Q: What does ML-r2SCAN meta-GGA give for tetragonal Cu9Ga8LaSi (#139)?
A: The plasma frequency is 4.96 eV.

Task: estimate the ML-r2SCAN+rVV10 result for La6BiAs4 (Cmcm).
Answer: plasma frequency 1.79 eV

Q: What does ML-r2SCAN meta-GGA give for Sc3Cu2 (Immm)?
A: The plasma frequency is 3.16 eV.

Q: What does ML-r2SCAN meta-GGA give for Sr2MgNiAl6 (P-3m1)?
A: The plasma frequency is 3.86 eV.

Q: What does ML-r2SCAN meta-GGA give for Ti6PtGa (Pm-3)?
A: The plasma frequency is 2.57 eV.

Task: estimate the ML-r2SCAN meta-GGA result for monoclinic GaAu4Ag2 (#12).
Answer: plasma frequency 6.68 eV

Q: What does ML-r2SCAN+rVV10 give for monoclinic Hg2AgInLi2Te10 (#10)?
A: The plasma frequency is 1.81 eV.

Q: What does ML-r2SCAN meta-GGA give for orthorhombic Si5As (#65)?
A: The plasma frequency is 3.43 eV.

Task: estimate the ML-r2SCAN meta-GGA result for Cu2PtSi (P4/mmm).
Answer: plasma frequency 6.59 eV

Task: estimate the ML-r2SCAN+rVV10 result for Ba8N2S (Pmm2).
Answer: plasma frequency 1.21 eV

Q: What does ML-r2SCAN meta-GGA give for Mg4GeRh2Au (Pmmn)?
A: The plasma frequency is 5.04 eV.

Q: What does ML-r2SCAN meta-GGA give for hexagonal Ga3Au7 (#186)?
A: The plasma frequency is 4.71 eV.

Task: estimate the ML-r2SCAN meta-GGA result for tetragonal AlAu3Pr (#107).
Answer: plasma frequency 5.08 eV

Q: What does ML-r2SCAN meta-GGA give for hexagonal Rh6BaSiSb3 (#187)?
A: The plasma frequency is 3.03 eV.

Task: estimate the ML-r2SCAN meta-GGA result for rhombohedral Sc5B4N2H2 (#160).
Answer: plasma frequency 3.40 eV

Q: What does ML-r2SCAN meta-GGA give for orthorhombic Sn3BiCa (#63)?
A: The plasma frequency is 4.74 eV.

Task: estimate the ML-r2SCAN meta-GGA result for Mn2Pd2C (R-3m).
Answer: plasma frequency 3.63 eV

Q: What does ML-r2SCAN meta-GGA give for monoclinic Rh2Mo6C (#12)?
A: The plasma frequency is 4.28 eV.

Q: What does ML-r2SCAN meta-GGA give for Mg5ZnAl2 (Cmcm)?
A: The plasma frequency is 5.99 eV.

Q: What does ML-r2SCAN meta-GGA give for Mo2Si5 (I4/mmm)?
A: The plasma frequency is 2.63 eV.

Q: What does ML-r2SCAN meta-GGA give for Zr2Mo4Pd3C3 (C2/c)?
A: The plasma frequency is 2.64 eV.

Q: What does ML-r2SCAN meta-GGA give for orthorhombic GaZn2Hf8Si (#28)?
A: The plasma frequency is 2.97 eV.

Task: estimate the ML-r2SCAN meta-GGA result for tetragonal Pd3MgLa4 (#139).
Answer: plasma frequency 3.61 eV

Q: What does ML-r2SCAN meta-GGA give for tetragonal Pd4RhMg5 (#123)?
A: The plasma frequency is 5.39 eV.